Machine-learning estimates, not calculations

## film of orthorhombic FeB(001) on rhombohedral NiS(11-20)
ML-r2SCAN+rVV10 results
ideal work of separation (W_sep): 2.32 J m⁻²

## film of hexagonal WS2(0001) on rhombohedral CrBr3(0001)
ML-r2SCAN+rVV10 results
ideal work of separation (W_sep): 0.24 J m⁻²

## film of hexagonal Tm(10-10) on rhombohedral Ni3C(11-23)
ML-r2SCAN+rVV10 results
ideal work of separation (W_sep): 4.4 J m⁻²

## film of cubic CsPbCl3(100) on rock-salt NiO(100)
ML-r2SCAN+rVV10 results
ideal work of separation (W_sep): 0.61 J m⁻²